Estimates from a network trained on simulations for known or invented materials:

With ML-RPBE, we obtain for the (110) surface of Cu2CoSn (space group F-43m) a hydrogen adsorption energy calculated with the RPBE functional of -0.29 eV.

With ML-RPBE, we obtain for the (11-22) surface of Mo5Si3N (space group P63/mcm) a carbon adsorption energy calculated with the RPBE functional of 1.62 eV.

Calculations on the (40-1) facet of ScFe3Si2 (space group C2/m, #12) with ML-RPBE yield an OOH adsorption energy (RPBE) of 2.01 eV.

Calculations on the (211) facet of VCu3 (space group Pm-3m, #221) with ML-BEEF-vdW, on RPBE's structures yield a H adsorption energy (BEEF-vdW) of -0.46 eV.